Values estimated by a neural network for real and hypothetical materials (not simulated directly):

MgInAu2 in Cmcm, neutral Mg vacancy, Mg-rich | ML-DFT (r2SCAN) | defect formation enthalpy ΔH$_{f}$: 1.5 eV
amorphous 80.2Al$_{2}$O$_{3}$·10.8TiO$_{2}$·9GeO$_{2}$ | ML-r²SCAN+rVV10 (remark: a learned potential made the glass) | energy of formation ΔE$_{f}$: -3.1 eV atom⁻¹